Neural-network predictions for known or invented materials

Pt₆In₅Zn (Cmmm) by ML-DFT-r2SCAN → imaginary part of the interband dielectric function at 2 eV 11.7
Na₃Pu₆Fe₁₀Te₈Pd₃S₁₂ (I4mm) by ML-DFT-r2SCAN → imaginary part of the interband dielectric function at 2 eV 8.9
ordered CaIn₀.₇₅Al₀.₂₅ (Pmm2) by ML-DFT-r2SCAN → imaginary part of the interband dielectric function at 2 eV 14.7
Sr₃Al₂Zn₂Cu₇Si₂ (P3̄m1) by ML-DFT-r2SCAN → imaginary part of the interband dielectric function at 2 eV 13.2